Machine-learning estimates, not calculations

| Crystal | Symmetry | Case | Functional | Remark | Result |
|---|---|---|---|---|---|
| monoclinic ZrO2 | - | Sc on the Zr sublattice immediately neighbouring one Zr atom in an interstitial position | ML-HSE06 | shallow levels aren't counted | transition level above valence band (+1/0) 4.46 eV |
| 4H-SiC | - | Mg_C substitutional defect immediately neighbouring Pd substituting for C | ML-estimated HSE06 | shallow levels aren't counted | thermodynamic charge transition level (-2/-3) from the valence band 2.9 eV |
| zinc-blende ZnSe | F-43m | In_Zn-Sr_Zn complex | ML-predicted HSE06 | - | binding energy in the neutral charge state 0.02 eV |
| C | Fd-3m | interstitial Be next to interstitial H | estimated HSE06 | shallow levels aren't counted | transition level above valence band (0/-1) 5.06 eV |
| α-Al2O3 | R-3c | complex of substitutional P on the O site and a single K atom replacing Al at nearest-neighbour separation | surrogate HSE06 | - | binding energy (positive if they attract) (K_Al(-2) + P_O(0) → K_Al–P_O(-2)) 0.62 eV |
| zinc-blende InP | - | first-neighbour pair formed by the Ba_In substitutional defect and substitutional Sr on the In site | ML-predicted HSE06 | shallow levels aren't counted | -1/-2 thermodynamic level (from VBM) 0.67 eV |
| GaAs | - | +4 state of interstitially diffusing Hf, zinc-blende | ML-r2SCAN | - | energy barrier for diffusion (excluding formation) 2.29 eV |
| monoclinic HfO2 | P21/c | Li on the Hf sublattice adjacent to substitutional S on the O site | ML-predicted HSE06 | - | pair binding energy at total charge -1 3.16 eV |
| bulk 2H-WSe2 | - | Be-on-W substitution paired with the P-on-Se substitution at nearest-neighbour distance | ML-predicted HSE06 | shallow levels aren't counted | transition level below conduction band (+1/0) 1.42 eV |
| Hf0.5Zr0.5O2 in hafnia's polar orthorhombic form, with Hf and Zr in alternate (001) planes | - | N on the O sublattice and substitutional Fe on the Zr site side by side | surrogate HSE06 | - | binding energy evaluated at the host's own trapped hole's level 0.87 eV |
| wurtzite ZnO | - | mobile interstitial Ag in charge state +2 | ML-estimated HSE06 | - | diffusion barrier 0.56 eV |
| wurtzite GaN | - | complex of chlorine at a nitrogen site and a lithium interstitial | surrogate HSE06 | - | binding energy (positive if they attract) (between neutral defects) 0.22 eV |